# ML estimates for materials that may not exist (not calculations)

formula  space group  case  theory  remark  ionization potential [eV]
Ge₃MoO₆ (101̄0) surface  P3̄1c, trigonal  from the bulk band edges  ML-r²SCAN+U  -  5.8
DyNbO4  P2/c  (11-1) surface, from the bulk band edges  ML-r2SCAN  4f levels left out  7.4
barite-type RaSO₄ (100) surface  -  from the bulk band edges  ML-r2SCAN  -  5.8
AgRhS₂ (silver rhodium sulfide)  P6₃/mmc, hexagonal  (0001)-oriented surface, from the bulk band edges  ML-r²SCAN+rVV10  -  4.5